Calculated results with some random noise added

approximate HSE06 run on monoclinic ZrO2 [#14], magnesium-hydrogen pair (Mg_{Zr}–H_{i}) finished: binding energy of the complex for neutral defects (energy released on pairing) = 3.37 eV
approximate HSE06 run on baddeleyite-type HfO2, aluminum-tantalum pair (AlHf–TaHf) finished: binding energy of the complex for Al_{Hf}′ + Ta_{Hf}′ -> (Al_{Hf}–Ta_{Hf})′′ (energy released on pairing) = -0.62 eV
approximate HSE06 run on Si-I, selenium-zinc pair (SeSi–ZnSi) finished: binding energy of the complex for EF at midgap (energy released on pairing) = 2.3 eV
approximate HSE06 run on α-Al2O3, hafnium-zirconium pair (HfAl–ZrAl) finished: binding energy of the complex for Hf_{Al}• + Zr_{Al}• -> (Hf_{Al}–Zr_{Al})•• (energy released on pairing) = -0.28 eV